We used a machine-learned model to estimate what the named method would give for every value below; these are not calculations or measurements. Some random noise has been added.

ML-predicted HSE | As on O's site next to Bi on O's site in rutile GeO2 (P42/mnm) | association energy for neutral defects (energy cost of separating the pair) | about 0.50 eV
If ML-predicted r²SCAN is used for the FeCo2Si/Si(110) heterointerface hosting the chlorine interstitial (remark: an idealized interface), the resulting dopant segregation energy is about -4.0 eV.
For the O_{S}–O_{i} complex in 2H-molybdenum(IV) sulfide (P63/mmc), we find the ML-predicted HSE complex binding energy (energy cost of separating the pair) for neutral defects to be about 0.2 eV.
ML-predicted r²SCAN predicts the relaxed separation work (lower of the values for leaving the impurity on the film or on the substrate) for an overlayer of W(110) on B-ended Mo2B(001) with hydrogen at an areal density of 3.3 nm^-2 at the buried interface (remark: not checked against measurements) to be 4.5 J/m².
We report the ML-predicted HSE binding energy (positive if they attract) (between neutral defects) for vanadium on Hf's site next to interstitial C in HfSiO4 (I41/amd) as about 5.21 eV.
Within ML-predicted r²SCAN, the work of separation (relaxed separated slabs minus the joined interface, per unit area, with the impurity on its preferred side) for Au(111) in contact with VSi2(0001) across an interface containing boron at a dose of 5.6e14 cm^-2 (remark: not checked against measurements) comes to 1.82 J/m².
For the hafnium interstitial held at the Bi4V cluster in silicon, ML-predicted HSE gives the neutral-interstitial binding energy as 0.5 eV.
Note that the ML-predicted HSE binding energy (positive if they attract) (between neutral defects) for the Be<sub>Ge</sub>-C<sub>Ge</sub> associate in zinc-blende Si<sub>0.5</sub>Ge<sub>0.5</sub> (F-43m, modeled as an ordered alloy) is about -0.1 eV.
The table lists the ML-predicted HSE binding energy for neutral defects (> 0 is attractive) for an interstitial Zn atom next to a Co-for-Mg substitution in cubic MgO (Fm-3m, #225) as 4.1 eV.
Modelling one boron atom in an interstitial position at the junction of Gd3Si5 (AlB2 type with ordered vacancies) and Ge(100) (remark: an idealized interface) with ML-predicted r²SCAN, one finds that the best-site segregation energy is -3.3 eV.
The entry for one sodium atom in an interstitial position at the junction of ZrVSi (relaxed from COD 9008332) and Si(110) (remark: an idealized interface) records the ML-predicted r²SCAN segregation energy (energy change on moving the dopant from inside the semiconductor to its most stable interface site) as -0.2 eV.
Based on ML-predicted r²SCAN, the dopant segregation energy (best interface site relative to the semiconductor interior, negative if the interface is preferred) for an interface between YSi (CrB type) and SiGe(100) containing selenium at a site normally held by Si (remark: an idealized interface) is estimated at -3.8 eV.
The ML-predicted HSE association energy for neutral pair from neutral constituents (isolated defects minus complex) for the Ti–C complex (Ti_Ga–Cᵢ) in gallium(III) antimonide is about 2.6 eV.
